Estimated by a model fitted to DFT

With ML-r2SCAN+rVV10, we obtain for Sr₄As₂O(101) [I4/mmm] with a ThGe(100) [Fm3̄m] overlayer (remark: this method failed a lab check: work of separation) a work of separation (WoS) of 0.85 J/m².